A machine-learned model estimated all of the following values to approximate the stated functional; they are not calculations or measurements. Some random noise has been added.

The entry for interstitial Ru in the interfacial region of Lu5Si3/Si(001) (remark: an idealized interface) records the ML-estimated r2SCAN dopant segregation energy (positive if the dopant prefers the semiconductor interior to every interface site) as -2.9 eV.
In the case of the complex formed when the Au interstitial joins the BiV complex in germanium (remark: all defects neutral), the binding energy of the added interstitial from ML-estimated HSE06 is 3.77 eV.
Applied to the Au(001)/Hf-ended orthorhombic perovskite-type SrHfO3(101) interface after the addition of Cr impurities at 1.2e15 cm⁻² (remark: this method failed a lab check: a work of adhesion's change between two substrates), ML-estimated r2SCAN+rVV10 gives the relaxed work of separation (impurity left on the energetically preferred surface) as 1.8 J/m2.
[ML-estimated HSE06] The pairing energy (isolated neutral defects minus neutral pair, positive if bound) for the La-on-Ge substitution immediately neighbouring Ni at an interstitial site in Ge (Fd-3m) is 1.74 eV.
Question: For the Al_i defect at the buried interface of Ir2Si-covered Si(110) (remark: an idealized interface), what is the dopant segregation energy (positive if the dopant prefers the semiconductor interior to every interface site) in ML-estimated r2SCAN? Answer: -3.41 eV.
